Machine-learning estimates for known or invented materials (not simulated directly)

formula & space group & theory & r2SCAN band gap without spin-orbit coupling [eV] \\
\hline
Si8H8Cl3N3O4S2 & P-1 & ML-r2SCAN & 4.71 \\
Sr5(AsO4)3Cl & P63/m & ML-r2SCAN & 4.95 \\
monoclinic AgCeSeS & #8 & ML-r2SCAN & 0.83 \\
PtNi$_{2}$Tl$_{3}$Rb$_{2}$KSe$_{6}$ & P-1, no. 2 & ML-r2SCAN & 0.47 \\